Output of a DFT surrogate for materials that may not exist (not calculations).

* SnPb2Br6 in P-3m1, #164: ML-r2SCAN+rVV10 hole effective mass mh* in the (001) plane 1.80 mₑ
* CsNpO2(ThO3) in P63/mmc, #194: ML-r²SCAN hole effective mass mh* in the (001) plane 11.3 mₑ